Estimated by a model fitted to DFT

Crystal; Functional; Remark; Result
orthorhombic Cr3C2 (001) covered by marcasite-type CuSe2 (101); surrogate r2SCAN+rVV10; -; work of interfacial separation 3.17 J m-2
orthorhombic MgB7 (001) covered by cubic AlP (110); surrogate r2SCAN+rVV10; -; work of interfacial separation 2.08 J m-2
hexagonal Ta3AlC2 (0001) covered by pyrite-type PdSb2 (111); surrogate r2SCAN+rVV10; -; work of interfacial separation 3.16 J m-2
Pa-3 PtAs2(110) on R-3 CaSnO3(01-12); surrogate r2SCAN+rVV10; -; work of interfacial separation 0.87 J m-2
hexagonal Hf2S (0001) covered by tetragonal Ta3B2 (110); surrogate r2SCAN+rVV10; -; work of interfacial separation 5.24 J m-2
monoclinic ZnAs2 (100) covered by cubic YZn (100); surrogate r2SCAN+rVV10; this method failed a lab check: work of separation; work of interfacial separation 2.33 J m-2
tetragonal SrHCl (001) covered by cubic SrCl2 (111); surrogate r2SCAN+rVV10; -; work of interfacial separation 0.28 J m-2
tungsten carbide-structured TaN (10−10) with a Re (0001) overlayer; surrogate r2SCAN+rVV10; this method has passed no lab check, and failed one on pairs that react; work of separation (WoS) 3.15 J m-2
Pmmn CuTe(001) on P63/mmc Ti3AlC2(0001); surrogate r2SCAN+rVV10; -; work of interfacial separation 2.39 J m-2
tetragonal Pb2ZrTiO6 (100) [perovskite (110)] covered by hexagonal AlB2 (10-11); surrogate r2SCAN+rVV10; this method failed a lab check: work of separation; work of interfacial separation 1.79 J m-2
Cr(110) on HfC(001) (rock salt structure); surrogate r2SCAN+rVV10; this method has passed no lab check, and failed one on pairs that react; work of separation (WoS) 3.19 J m-2
cubic RbH (100) covered by cubic TiN (100); surrogate r2SCAN+rVV10; this method failed a lab check: work of separation; work of interfacial separation 0.53 J m-2
rhombohedral Ti2O3 (11-20) covered by fcc Cu (111); surrogate r2SCAN+rVV10; -; work of interfacial separation 1.48 J m-2
tetragonal InGaAs2 (112) [zincblende (110)] covered by TaN (11-20) (P-6m2); surrogate r2SCAN+rVV10; this method failed a lab check: work of separation; work of interfacial separation 1.86 J m-2
rhombohedral MgTiO3 (01-12) covered by cubic LaN (100); surrogate r2SCAN+rVV10; -; work of interfacial separation 2.63 J m-2
zircon-type TbAsO4 (110) covered by cubic SrO (100); surrogate r2SCAN+rVV10; -; work of interfacial separation 0.6 J m-2
B2 HoMg (110) covered by cubic MgAg (110); surrogate r2SCAN+rVV10; -; work of interfacial separation 1.93 J m-2
cubic TbNiSb (100) covered by fluorite-type NiSi2 (111); surrogate r2SCAN+rVV10; this method failed a lab check: work of separation; work of interfacial separation 2.02 J m-2
orthorhombic Ta3N5 (001) covered by α-SrUO4 (01-12); surrogate r2SCAN+rVV10; -; work of interfacial separation 1.54 J m-2
L10 MnPt (001) covered by hexagonal TaSi2 (0001); surrogate r2SCAN+rVV10; -; work of interfacial separation 4.01 J m-2
P63/mmc Mg(10-10) on Cmcm InI(111); surrogate r2SCAN+rVV10; this method failed a lab check: work of separation; work of interfacial separation 0.61 J m-2
Fd-3m ScNi2(100) on P21 HfZrO4(001) [ferroelectric hafnia (100)]; surrogate r2SCAN+rVV10; this method failed a lab check: work of separation; work of interfacial separation 2.51 J m-2
monoclinic ZnSiO3 (100) covered by B2 YAg (111); surrogate r2SCAN+rVV10; this method failed a lab check: work of separation; work of interfacial separation 3.23 J m-2
C15 MgCu2 (111) covered by tetragonal CoGa3 (111); surrogate r2SCAN+rVV10; -; work of interfacial separation 2.6 J m-2